Values estimated by a neural network for known or invented materials (not simulated directly)

Sr₂Ca₄Co₃N₆ (Cc)
functional: ML-r²SCAN
electron effective mass m*: 5.6 mₑ

Hf₄TiNi₉O₁₅ (P31m)
functional: ML-r2SCAN+U
electron effective mass m*: 2.30 mₑ

ZnSe/Hg0.5625Zn0.4375S on ZnSe(001)
functional: ML-HSE06 with spin–orbit coupling
remark: this method failed a lab check
VBM of the first layer relative to the second layer: 0.22 eV

CaMnB₄ (Cmmm)
functional: ML-GGA-PBEsol
estimated Eg: 0.00 eV

Ta₃Nb₉Bi₄O₃₆ (P2₁/m)
functional: ML-r²SCAN
K0: 107 GPa

Al₂Pt₄Ge (P4/mmm), (001) slab
functional: ML-r²SCAN
work function φ: 4.88 eV

SrNb10SiO19 (P63)
functional: ML-r²SCAN
electron effective mass m*: 8.5 mₑ

CaLi₄P₂ (Cmmm)
functional: ML-r²SCAN
estimated Eg: 1.38 eV

Cs₆Zn₃NiPtPb₄ (F4̄3m), temperature: 300
functional: ML-r²SCAN
directionally averaged lattice thermal conductivity κl at 300 K for a monoisotopic composition (Peierls–Boltzmann equation, r2SCAN): 0.288 W m⁻¹ K⁻¹

Sc₄Na₂O (R3̄m)
functional: ML-r²SCAN
free-carrier plasma frequency: 2.13 eV

Ba₂La₂Hf₃Si₉Pd₁₀ (P3m1)
functional: ML-r²SCAN
electrical resistivity at 300 K: 41.9 μΩ-cm

CdC₄N₂H₁₄Br₄ (P1̄), (102) slab
functional: ML-r²SCAN
ionization potential: 6.63 eV

cubic CoS₂(100) on cubic CsBr(110)
functional: ML-r2SCAN+rVV10
remark: this method failed a lab check
ideal work of separation: 0.31 J m-2

monolayer ZrS3 on Ag(100)
functional: ML-r2SCAN+rVV10 with HSE06 band edges
remark: this method failed a lab check
Ec − EF at the interface: 0.09 eV

NaSi₂(AsO₄)₃ (R3̄), H interstitial (Hᵢ), in the growth that favours it most
functional: ML-r2SCAN with HSE06 band edges
remark: further charges may be stable
defect formation energy at mid-gap: 0.77 eV

Ir with H in solid solution (700 K)
functional: ML-r²SCAN
Gibbs free energy of grain boundary segregation: -0.55 eV